Properties predicted by machine learning for known or invented materials

When a neutral Ir vacancy in Hf3Zr2Ta5B40Ir30 (P3m1) (Ir-rich) is calculated with ML-r2SCAN meta-GGA, the formation energy is 0.51 eV.
We ran ML-r2SCAN meta-GGA on V(S)^0 in Tm5AsS5 (C2/m, no. 12) (S-rich) and found that its formation energy is 5.00 eV.
We ran ML-r2SCAN meta-GGA on V(Nd)^0 in NdCu4Al8 (I4/mmm, no. 139) (Nd-rich) and found that its formation energy is 2.81 eV.
When V(Sc)^0 in Sr3Sc4O9 (R-3m, no. 166) (Sc-rich) is calculated with ML-r2SCAN meta-GGA, the formation energy is 12.80 eV.
When V(Be)^0 in Zr2BeBN (P-6m2, no. 187) (Be-rich) is calculated with ML-r2SCAN meta-GGA, the formation energy is 2.03 eV.
We ran ML-r2SCAN meta-GGA on V(O)^0 in calcium metaborate-I (O-rich) and found that its formation energy is 6.14 eV.
We ran ML-r2SCAN meta-GGA on a neutral N vacancy in Be5Sn6B3N13 (P1) (N-rich) and found that its formation energy is 1.66 eV.
We ran ML-r2SCAN meta-GGA on V(Se)^0 in SnSeO4 (C2, no. 5) (Se-rich) and found that its formation energy is 4.62 eV.
When V(O)^0 in Ca2Ir3O9 (Im-3, no. 204) (O-rich) is calculated with ML-r2SCAN meta-GGA, the formation energy is 2.66 eV.
We ran ML-r2SCAN meta-GGA on V(Fe)^0 in HfFeAl (I4mm, no. 107) (Fe-rich) and found that its formation energy is 1.11 eV.
When V(O)^0 in Ni3GeO6 (R-3, no. 148) (O-rich) is calculated with ML-r2SCAN meta-GGA, the formation energy is 2.43 eV.
When V(Se)^0 in Ag2Er2Se6 (R-3, no. 148) (Se-rich) is calculated with ML-r²SCAN+rVV10, the formation energy is 0.87 eV.